Estimates, from a fitted model

# ML-estimated thermal conductivity κ [W/(m K)]; ML-estimated elastic modulus E [GPa]; ML-estimated melting point T_m [K]; ML-estimated atomic volume [Å³ per atom]; ML-estimated characteristic Debye temperature [kelvins]
Sn1.03Te0.8Se0.2, 1.5, 59, 1001, 30.8, 199
CsAsO3, 1.7, 28.2, 887, 19.94, 203
YbPd2, 20, 109, 1665, 17.73, 213
Mg2Sn0.57Si0.43, 4.1, 89, 1175, 23.8, 422
Mg3Al2Ge3O12, 4.3, 216, 1897, 9.87, 665
Al5O12Sm3, 8, 262, 2174, 11.13, 638
Na2Hg3V2O9, 1.4, 64, 1010, 14.03, 255
As8Os3Ru, 11, 275, 1583, 16.70, 424